crystal	theory	remark	density [g cm⁻³]
a-Te-Ge-As (10 at.% Ge and 6 at.% As, balance Te)	ML-r2SCAN+rVV10	a learned potential made the glass	5.55